Machine-learning estimates, not calculations

According to ML-r2SCAN+rVV10, Fm-3m Ir(111) on I-43d Cu15Si4(100) has a W_sep of 4.07 J m⁻².
At the ML-r2SCAN+rVV10 level, a tetragonal Fe₂B(101)/hexagonal Sr(101̄1) stack shows a W_sep of 2.03 J m⁻².
According to ML-r2SCAN+rVV10, a tetragonal PdHg(101)/hexagonal Zr(101̄1) stack has a W_sep of 3.15 J m⁻².
According to ML-r2SCAN+rVV10, a tetragonal CrO₂(100)/cubic Nb₃Sn(110) stack has a W_sep of 4.54 J m⁻².
At the ML-r2SCAN+rVV10 level, Im-3m Mo(111) on P63/mmc Co(0001) shows a W_sep of 4.14 J m⁻².
According to ML-r2SCAN+rVV10, Pnnm Ti2Se(100) on Im-3m Na(110) has a W_sep of 1.05 J m⁻².
At the ML-r2SCAN+rVV10 level, a cubic LuPd(100)/hexagonal PbI₂(0001) [4H polytype] stack (remark: this method failed a lab check: work of separation) shows a W_sep of 1.13 J m⁻².
According to ML-r2SCAN+rVV10, a trigonal Li₂CeP₂(0001)/orthorhombic Si₂N₂O(100) stack has a W_sep of 1.83 J m⁻².
According to ML-r2SCAN+rVV10, a cubic Laves phase HfMo₂(111)/trigonal Ti₆O(0001) stack has a W_sep of 5.89 J m⁻².
At the ML-r2SCAN+rVV10 level, a hexagonal Hf(0001)/tetragonal Sr₃Ti₂O₇(001) stack (remark: this method failed a lab check: work of separation) shows a W_sep of 1.82 J m⁻².
At the ML-r2SCAN+rVV10 level, a monoclinic NbTe₂(201̄)/rhombohedral Ga₂O₃(011̄2) stack (remark: this method failed a lab check: work of separation) shows a W_sep of 0.4 J m⁻².
At the ML-r2SCAN+rVV10 level, a body-centered tetragonal In(101)/hexagonal ScAl₃C₃(101̄2) stack (remark: this method failed a lab check: work of separation) shows a W_sep of 1.68 J m⁻².
At the ML-r2SCAN+rVV10 level, an α-W(110)/monoclinic Sr₂B₂O₅(101) stack (remark: this method failed a lab check: work of separation) shows a W_sep of 0.38 J m⁻².
At the ML-r2SCAN+rVV10 level, a hexagonal Re(0001)/tetragonal LaCuOS(101) stack (remark: this method failed a lab check: work of separation) shows a W_sep of 1.89 J m⁻².
According to ML-r2SCAN+rVV10, a cubic AlAs(111)A/trigonal MgBr₂(0001) stack has a W_sep of 0.29 J m⁻².
At the ML-r2SCAN+rVV10 level, a delafossite PtCoO₂(112̄0)/cubic RbCl(100) stack (remark: this method failed a lab check: work of separation) shows a W_sep of 0.66 J m⁻².
According to ML-r2SCAN+rVV10, a cubic TiN(100)/AlB2-type YSi₂(101̄1) stack has a W_sep of 1.05 J m⁻².
According to ML-r2SCAN+rVV10, a face-centered cubic Ni(100)/L12 Ni₃Si(100) stack has a W_sep of 5.87 J m⁻².
According to ML-r2SCAN+rVV10, a cubic RuAl(110)/β-PbF₂(111) stack (remark: this method failed a lab check: work of separation) has a W_sep of 0.88 J m⁻².
According to ML-r2SCAN+rVV10, a tetragonal BaNb₄O₆(100)/orthorhombic SrHfO₃(010) stack (remark: this method failed a lab check: work of separation) has a W_sep of 2.96 J m⁻².
At the ML-r2SCAN+rVV10 level, a cubic ZrIr₃(110)/rhombohedral Ni₃S₂(101̄1) stack shows a W_sep of 3.01 J m⁻².
According to ML-r2SCAN+rVV10, a hexagonal Nb₃S₄(112̄0)/cubic LaSn₃(100) stack has a W_sep of 1.2 J m⁻².
According to ML-r2SCAN+rVV10, an orthorhombic Cr₃C₂(001)/orthorhombic FeAl₃Si₂(001) stack has a W_sep of 3.79 J m⁻².
According to ML-r2SCAN+rVV10, I4/mmm TiAl3(001) on I-42d ZnSnP2(100) (remark: this method failed a lab check: work of separation) has a W_sep of 2.14 J m⁻².